ML-r²SCAN gives tetragonal Pd₁₀V₂Ti₂Ca₃Sr₂ (P4̄) a shear modulus G of 32 GPa.

an ML model of the study of a defect (r²SCAN, against HSE06's band edges) gives Cl on O's site in Bi2Cr3O12 (P21/c) (remark: further charges may be stable) a defect formation energy E_f (EF at midgap, most favorable chemical potentials) of 0.7 eV.